A machine-learned model estimated all of the following values to approximate the stated functional; they are not calculations or measurements. Some random noise has been added.

The table lists the ML-estimated HSE06 binding energy of the complex (> 0 is attractive) for neutral defects for Y on Ge's site next to interstitial Ta in zinc-blende SiGe (F-43m, an ordered alloy) as about 2.29 eV.
As for the Feᵢ-Sn_Ge associate in zinc-blende SiGe (ordered alloy structure), the binding energy (neutral pair from neutral constituents, isolated defects minus complex) with ML-estimated HSE06 comes out at 0.27 eV.
For the Na (bcc)/Si(001) heterointerface hosting the Ru_i defect (remark: an idealized interface), the ML-estimated r2SCAN dopant segregation energy (positive if the dopant prefers the semiconductor interior to every interface site) is -1.19 eV.
With the ML-estimated HSE06 functional, the binding energy of the complex (energy cost of separating the pair) for neutral defects for a defect pair of an Au interstitial defect and a F atom occupying an O lattice site in bixbyite In2O3 works out to 1.1 eV.
The ML-estimated HSE06 value of the binding energy (positive if they attract) (between neutral defects) for Cu_Ge-Au_i in diamond-cubic Ge is 1.7 eV.
Checked the ML-estimated HSE06 complex binding energy for neutral defects (positive = bound) for interstitial oxygen complexed with hafnium incorporated on the silicon sublattice (O_{i}–Hf_{Si}) in zinc-blende Si0.5Ge0.5 (alloy with ordered site occupancy) and got 1.4 eV.
For an overlayer of Cu(001) on CaF2(111) with Cr impurities at 6.6e14 cm⁻² at the buried interface (remark: not checked against measurements), the interfacial work of separation (both surfaces relaxed, impurity retained by the one that binds it more strongly) expected from ML-estimated r2SCAN is 0.75 J/m^2.
Modelling Cu on W's site next to interstitial Ru in 2H-WS2 (P63/mmc) with ML-estimated HSE06, one finds that the E_bind (positive if bound) for neutral pair from neutral constituents is about 3.45 eV.
Result for one Be atom in place of a host Si atom at the buried interface of Zr5Ge3 (Mn5Si3 type)-covered SiGe(001) (remark: an idealized interface), ML-estimated r2SCAN level, interface segregation energy (lowest-energy interface site minus semiconductor bulk site): -1.3 eV.
The ML-estimated r²SCAN+rVV10 number for the separation energy per unit area (after relaxation, impurity kept on the side that minimizes the energy) of In(101) bonded to tetragonal zirconia-structured ZrO2(101) with 2.6 Zr atoms per square nanometre in between (remark: this method failed a lab check: a work of adhesion's change between two substrates) is 0.91 J/m^2.
